A machine-learned model estimated all of the following values to approximate the stated functional; they are not calculations or measurements. Some random noise has been added.

The estimated HSE06 value of the pair stabilization energy (energy saved by combining two neutral defects into a neutral complex) for Ta at an interstitial site paired with the Br_Sb substitutional defect at nearest-neighbour distance in GaSb (F-43m) is 0.9 eV.
This section concerns a defect pair in monoclinic HfO2 with one Ca atom in place of a host Hf atom next to a single Cr atom replacing Hf, whose pair dissociation energy (energy needed to split the neutral pair into isolated neutral defects) in estimated HSE06 is 1.4 eV.
For the Fe interstitial immediately neighbouring a single Ta interstitial in ZrO2 (remark: all defects neutral), the binding energy expected from estimated HSE06 is about 0.25 eV.
The estimated HSE06 result for the neutral-state binding energy of bulk hexagonal BN with a single Cu interstitial sitting right next to the Mo_B substitutional defect is 1.6 eV.
Here the pair binding strength (energy by which the neutral pair lies below its separate neutral constituents) for a single W interstitial next to the Au interstitial in SnO2 is given by estimated HSE06 as 1.71 eV.
The pair dissociation energy (energy needed to split the neutral pair into isolated neutral defects) obtained with estimated HSE06 for SrTiO3 containing Pt substituting for Sr and N on the O sublattice as nearest neighbours is 2.5 eV.
The estimated HSE06 value of the neutral binding energy (referenced to the two isolated neutral defects, positive if pairing is favoured) for Te at a site normally held by S as a nearest neighbour of interstitial C in ZnS (F-43m) is about 0.6 eV.
Property: neutral complex binding energy; system: substitutional Pt on the In site in the first coordination shell of a single Ni interstitial in bixbyite In2O3; estimated HSE06 value: 0.8 eV.
At the estimated HSE06 level, the pairing energy (isolated neutral defects minus neutral pair, positive if bound) for the nearest-neighbour configuration of a single Bi atom replacing O and Li occupying one Sn site in rutile SnO2 is 8.2 eV.
Using estimated HSE06, we find that the pair binding energy for Zr at a site normally held by Al in the first coordination shell of an extra Pt atom between lattice sites in wurtzite AlN (remark: all defects neutral) is 1.09 eV.
